Machine-learning estimates, not calculations

| compound | functional | remark | work of separation [J m-2] |
|---|---|---|---|
| Hf5Te4 (100) grown on InP (110) | surrogate r2SCAN+rVV10 | this method failed a lab check: work of separation | 0.53 |